Estimated by a model fitted to DFT

θ-Al2O3, complex of the Ga-on-Al substitution and one K atom in place of a host Al atom at nearest-neighbour separation / surrogate HSE06 (remark: shallow levels aren't counted) / ε(0/-1) above the valence band maximum: 1.68 eV
monoclinic HfO2 [P21/c], Lu_Hf-Mg_Hf pair / ML-predicted HSE06 (remark: shallow levels aren't counted) / 0/-1 charge-state transition energy above the VBM: 0.94 eV
4H-carborundum, vanadium incorporated on the Si sublattice adjacent to a Cr interstitial defect / estimated DFT-HSE06 (remark: shallow levels aren't counted) / (3+/2+) thermodynamic transition level above the valence band edge: 0.05 eV
bulk hexagonal BN, Ni_i defect paired with a single Mg atom replacing B at nearest-neighbour distance / ML-predicted HSE06 (remark: shallow levels aren't counted) / transition level above valence band (0/-1): 3.84 eV
α-CaF2, oxygen replacing a fluorine atom paired with a missing fluorine atom / ML-predicted HSE06 (remark: shallow levels aren't counted) / -1/-2 level, VBM-referenced: 9.22 eV
zinc-blende GaAs, 1NN complex of Cu occupying one Ga site with a single Y atom replacing Ga / surrogate HSE06 (remark: shallow levels aren't counted) / ε(-1/-2) above the valence band maximum: 0.51 eV
zinc-blende GaP [F-43m], Cl_P-K_Ga pair / estimated HSE06 (remark: shallow levels aren't counted) / thermodynamic charge transition level (-1/-2) from the valence band: 2.18 eV
InGaZnO4 [P2/m], B on Ga's site next to a vacancy of Zn, an ordered alloy / ML-predicted HSE06 (remark: shallow levels aren't counted) / (+1/-1) level measured from the valence band maximum: 1.26 eV
HfZrO4 [Pc], W_Hf substitutional defect adjacent to Ti substituting for Hf, an ordered alloy / ML-HSE06 (remark: shallow levels aren't counted) / 0/-1 thermodynamic level (from VBM): 3.75 eV
c-Si, fluorine atom at an interstitial site beside a Pd_Si substitution / surrogate HSE06 (remark: shallow levels aren't counted) / (0/-1) level measured from the valence band maximum: 0.87 eV
hexagonal La2O3, As-on-O substitution next to a vacant La site / ML-estimated HSE06 (remark: shallow levels aren't counted) / (+4/+2) level measured from the valence band maximum: 1.94 eV
C [Fd-3m], single Ni atom replacing C next to substitutional P on the C site / ML-estimated HSE06 (remark: shallow levels aren't counted) / thermodynamic +1/0 level above the valence band: 1.27 eV
quartz-type GeO2, Mg_Ge-Cr_i complex / ML-HSE06 (remark: shallow levels aren't counted) / E(0/-1) − E_VBM: 4.5 eV
zircon-type HfSiO4, Mg on Si's site next to Si on Hf's site / ML-estimated HSE06 (remark: shallow levels aren't counted) / ε(-2/-3) − E_V: 6.05 eV
zinc-blende ZnTe, Be at an interstitial site and K at a site normally held by Zn on neighbouring sites / ML-HSE06 (remark: shallow levels aren't counted) / thermodynamic +1/-1 level above the valence band: 1.8 eV
wurtzite GaN, nearest-neighbor pair of interstitial iron and an yttrium atom occupying a gallium site / estimated HSE06 (remark: shallow levels aren't counted) / thermodynamic charge transition level (+2/+1) from the valence band: 0.93 eV
ceria (CeO2) [Fm-3m], Cl interstitial beside a Be atom at an interstitial site / ML-HSE06 (remark: shallow levels aren't counted) / location of ε(+2/+1) above the valence band edge: 2.34 eV
β-Ga2O3, 1NN complex of a single Te atom replacing O with Mo occupying one Ga site / ML-HSE06 (remark: shallow levels aren't counted) / thermodynamic +2/+1 level above the valence band: 2.02 eV
α-quartz SiO2, single Li interstitial as a nearest neighbour of an interstitial C atom / ML-predicted HSE06 (remark: shallow levels aren't counted) / transition level above valence band (+3/+2): 1.07 eV
cubic Y2O3 [Ia-3], Mo at an Y site paired with a N atom at an interstitial site / estimated HSE06 (remark: shallow levels aren't counted) / +3/+2 level, VBM-referenced: 1.42 eV
orthorhombic Si2N2O, F on O's site next to O on N's site / ML-estimated HSE06 (remark: shallow levels aren't counted) / energy of the +2/0 transition above the valence band top: 2.69 eV
rhombohedral perovskite LaAlO3, W on La's site next to Zn on La's site / ML-estimated HSE06 (remark: shallow levels aren't counted) / thermodynamic charge transition level (+3/+2) from the valence band: 0.22 eV
zinc-blende ZnS, Mo on the Zn sublattice and a single F atom replacing S on neighbouring sites / ML-HSE06 (remark: shallow levels aren't counted) / ε(+1/0) − E_V: 2.5 eV
rutile TiO2, nearest-neighbour pair of substitutional S on the O site and the La_Ti substitutional defect / ML-predicted HSE06 (remark: shallow levels aren't counted) / ε(+1/-1) referenced to the valence band edge: 1.66 eV